Estimates, from a fitted model

Columns: ML-estimated modulus of compression [GPa]; ML-estimated linear thermal expansion coefficient [ppm/K]
Mg<sub>0.7</sub>Hg<sub>0.3</sub>Se is 50, 4.7
B<sub>2</sub>RuSm is 180, 8.2
filled β-Mn-type Mo<sub>3</sub>NPt<sub>2</sub> is 380, 7.3
Si2Au7 is 130, 16.2
Ba<sub>2</sub>CaMg<sub>2</sub>Bi<sub>2</sub>O<sub>7.99</sub>Se<sub>0.01</sub> is 78, 11.4
SrGaCo2 is 61, 15.6
Au0.06CeP2Pd1.94 (I4/mmm) is 100, 14.4
NbH is 180, 8.5
ZnCo<sub>0.5</sub>Fe<sub>1.5</sub>O<sub>4</sub> is 180, 8.2
KInCr4O8 is 160, 8.7
ScSi<sub>4</sub>Sr is 74, 12.3
FeLi<sub>2</sub>MgO<sub>13</sub>Ta<sub>4</sub> is 160, 8.5
O<sub>3</sub>SeSn (R-3, no. 148) is 38, 17.7
Hf<sub>0.85</sub>Ta<sub>0.15</sub>C<sub>0.97</sub> is 250, 7.2
GeNi<sub>2</sub>S<sub>4</sub> (Pnma, no. 62) is 78, 13.2
BiClGeO<sub>2</sub> is 48, 15.3
Cr<sub>2</sub>NiPtSSe<sub>4</sub> is 80, 12.0
NaNi<sub>3</sub> is 110, 16.6
CdGdLaS<sub>4</sub> is 68, 10.1
Cs0.83Fe1.32Pt0.4Se2 (I4/mmm) is 22, 22.0
CaHfF6 is 45, -1.5
Te2TiTl is 34, 19.9
Co<sub>12</sub>LaPd<sub>4</sub> is 150, 12.2
CaFe<sub>5</sub>O<sub>12</sub>P<sub>2</sub> is 140, 8.0